- CdMg₃NiS₈Zn₃ (space group P3m1, no. 156): ML-r2SCAN+rVV10 orientation-averaged linear expansion coefficient α(300 K) 5.9 ppm/°C
- CaSb₂Y (space group P4/nmm, no. 129): ML-DFT (r2SCAN) orientation-averaged linear expansion coefficient α(300 K) 14.6 ppm/°C
- Al7Cu2Pt6N (space group Cmcm): ML-DFT (r2SCAN) orientation-averaged linear expansion coefficient α(300 K) 9.8 ppm/°C
- Al₂FeGe₄V₅ (space group R3̄m, no. 166): ML-DFT (r2SCAN) orientation-averaged linear expansion coefficient α(300 K) 10.1 ppm/°C
- Cu₇N (space group Fm3̄m, no. 225): ML-DFT (r2SCAN) orientation-averaged linear expansion coefficient α(300 K) 14.3 ppm/°C
- Am₂CuO₄ (space group Pnma, no. 62): ML-r2SCAN, quasi-harmonic to first order mean linear thermal expansion coefficient at 300 K from r2SCAN 8.5 ppm/°C
- FFr (space group Fm3̄m, no. 225): ML-r2SCAN, quasi-harmonic to first order mean linear thermal expansion coefficient at 300 K from r2SCAN 27.2 ppm/°C
- Cd₄Se₃Te (space group I4/mcm, no. 140): ML-r2SCAN+rVV10 orientation-averaged linear expansion coefficient α(300 K) 7.2 ppm/°C
- RuSi₃ (space group C2/c, no. 15): ML-DFT (r2SCAN) orientation-averaged linear expansion coefficient α(300 K) 6.2 ppm/°C
- AlB₇O₂₄Sc₈ (space group R3̄c, no. 167): ML-r2SCAN, quasi-harmonic to first order mean linear thermal expansion coefficient at 300 K from r2SCAN 4.5 ppm/°C
- Al₄Be₂Rh (space group Cmcm, no. 63): ML-r2SCAN, quasi-harmonic to first order mean linear thermal expansion coefficient at 300 K from r2SCAN 11.6 ppm/°C
- Se₇Te₁₆ (space group I4̄3m, no. 217): ML-r2SCAN, quasi-harmonic to first order mean linear thermal expansion coefficient at 300 K from r2SCAN 19.5 ppm/°C
- Be₄S₃Se (space group Pmn2₁, no. 31): ML-DFT (r2SCAN) orientation-averaged linear expansion coefficient α(300 K) 7.2 ppm/°C
- AgCoO₄P (space group Pnma, no. 62): ML-r2SCAN, quasi-harmonic to first order mean linear thermal expansion coefficient at 300 K from r2SCAN 12.0 ppm/°C
- MoO₅Tl₄ (space group I4̄, no. 82): ML-r2SCAN, quasi-harmonic to first order mean linear thermal expansion coefficient at 300 K from r2SCAN 19.7 ppm/°C
- BeTa4O11 (space group P6322): ML-DFT (r2SCAN) orientation-averaged linear expansion coefficient α(300 K) 4.0 ppm/°C